In0.4375Al0.3125Ga0.25As/In0.625Ga0.375As on InP(110) by ML-HSE06 + spin-orbit coupling (remark: this method failed a lab check) → electron barrier from the first layer into the second -0.34 eV
interface of Zn0.625Cd0.375S0.625Se0.375 with Sn0.0625Si0.9375, pseudomorphic on Ge(001) by ML-HSE06 + spin-orbit coupling (remark: this method failed a lab check) → electron barrier from the first layer into the second -0.24 eV
interface of Ga0.875In0.125As with Al0.875Ga0.125As0.9375Sb0.0625, pseudomorphic on GaAs(110) by ML-HSE06 + spin-orbit coupling (remark: this method failed a lab check) → electron barrier from the first layer into the second 0.23 eV
interface of Al0.5Ga0.5As0.8125Sb0.1875 with MgS0.125Se0.875, pseudomorphic on InAs(001) by ML-HSE06 + spin-orbit coupling (remark: this method failed a lab check) → electron barrier from the first layer into the second 0.35 eV
interface of Al0.875In0.125N with In0.125Al0.5Ga0.375N, pseudomorphic on GaN(10−10) by ML-HSE06 + spin-orbit coupling (remark: this method failed a lab check) → electron barrier from the first layer into the second -0.38 eV
interface of AlSb0.1875As0.8125 with Ga0.4375In0.5625As, pseudomorphic on GaSb(001) by ML-HSE06 + spin-orbit coupling (remark: this method failed a lab check) → electron barrier from the first layer into the second -0.76 eV
interface of Ge with In0.9375Ga0.0625As0.3125P0.6875, pseudomorphic on InP(001) by ML-HSE06 + spin-orbit coupling (remark: this method failed a lab check) → electron barrier from the first layer into the second 0.04 eV
interface of In0.6875Ga0.3125As0.5625P0.4375 with AlP, pseudomorphic on Al0.1875Ga0.8125P(001) by ML-HSE06 + spin-orbit coupling (remark: this method failed a lab check) → electron barrier from the first layer into the second -0.02 eV
interface of Al0.0625Ga0.9375As0.5625Sb0.4375 with In0.5625Al0.125Ga0.3125As, pseudomorphic on GaSb(001) by ML-HSE06 + spin-orbit coupling (remark: this method failed a lab check) → electron barrier from the first layer into the second -0.26 eV
In0.5625Ga0.4375As0.125P0.875/GaAs0.4375P0.5625 on GaAs(110) by ML-HSE06 + spin-orbit coupling (remark: this method failed a lab check) → electron barrier from the first layer into the second 0.11 eV
Al0.0625Ga0.9375As0.4375Sb0.5625/In0.0625Al0.8125Ga0.125Sb on GaSb(001) by ML-HSE06 + spin-orbit coupling (remark: this method failed a lab check) → electron barrier from the first layer into the second 0.81 eV
Hg0.625Cd0.375S0.3125Se0.6875/ZnTe on ZnTe(001) by ML-HSE06 + spin-orbit coupling (remark: this method failed a lab check) → electron barrier from the first layer into the second 1.72 eV
In0.375Al0.625As0.75P0.25/Hg0.375Zn0.1875Cd0.3125Mg0.125Se on InP(001) by ML-HSE06 + spin-orbit coupling (remark: this method failed a lab check) → electron barrier from the first layer into the second -1.08 eV
interface of Ga0.5Al0.5Sb with MgS0.1875Se0.3125Te0.5, pseudomorphic on AlSb(001) by ML-HSE06 + spin-orbit coupling (remark: this method failed a lab check) → electron barrier from the first layer into the second 0.10 eV
interface of Ga0.1875In0.8125As with CdTe0.125S0.875, pseudomorphic on In0.8125Al0.1875P(001) by ML-HSE06 + spin-orbit coupling (remark: this method failed a lab check) → electron barrier from the first layer into the second 0.17 eV
In0.25Ga0.75As0.1875P0.8125/In0.3125Ga0.6875P on AlAs0.5P0.5(110) by ML-HSE06 + spin-orbit coupling (remark: this method failed a lab check) → electron barrier from the first layer into the second 0.01 eV
interface of GaSb0.8125As0.1875 with Hg0.3125Zn0.25Cd0.4375S, pseudomorphic on GaAs(001) by ML-HSE06 + spin-orbit coupling (remark: this method failed a lab check) → electron barrier from the first layer into the second -0.81 eV
In0.8125Al0.1875As0.5625P0.4375/MgS0.8125Se0.125Te0.0625 on GaAs0.75P0.25(001) by ML-HSE06 + spin-orbit coupling (remark: this method failed a lab check) → electron barrier from the first layer into the second 0.61 eV
interface of Si0.65625Ge0.3125Sn0.03125 with Si0.65625Ge0.21875Sn0.125, pseudomorphic on Ge(001) by ML-HSE06 + spin-orbit coupling (remark: this method failed a lab check) → electron barrier from the first layer into the second 0.13 eV
interface of Ga0.75Al0.25As with MgS, pseudomorphic on GaAs(110) by ML-HSE06 + spin-orbit coupling (remark: this method failed a lab check) → electron barrier from the first layer into the second 0.28 eV
Cd0.25Mg0.75S/In0.5Al0.5P on Zn0.5625Cd0.4375Se0.75Te0.25(001) by ML-HSE06 + spin-orbit coupling (remark: this method failed a lab check) → electron barrier from the first layer into the second -0.17 eV
interface of ZnTe with Zn0.75Hg0.25Te, pseudomorphic on ZnTe(001) by ML-HSE06 + spin-orbit coupling (remark: this method failed a lab check) → electron barrier from the first layer into the second -0.52 eV
interface of In0.5Ga0.5As0.4375Sb0.5625 with GaSb, pseudomorphic on AlSb(110) by ML-HSE06 + spin-orbit coupling (remark: this method failed a lab check) → electron barrier from the first layer into the second 0.48 eV
interface of Ga0.5In0.5P with In0.0625Al0.3125Ga0.625P, pseudomorphic on GaAs(001) by ML-HSE06 + spin-orbit coupling (remark: this method failed a lab check) → electron barrier from the first layer into the second -0.16 eV